ML-r2SCAN, without spin-orbit coupling, over all directions predicts that Ni3MgAl10O18 [P-4m2] has an effective mass of electrons of 4 mₑ.